# Predictions of a model fitted to DFT for real and hypothetical materials (not calculations)

We ran ML-DFT-r2SCAN on Mg5SiNi2Pd4 (Cmmm) (remark: probably metallic, and in good metals electrons carry most of the heat) and found that its amorphous limit of the lattice thermal conductivity is 0.89 W/m·K. When a neutral Li vacancy in LiFe3Ga2 (Cmmm) is calculated with ML-DFT-r2SCAN, the change in net spin moment caused by a single vacancy is 0.305 Bohr magnetons.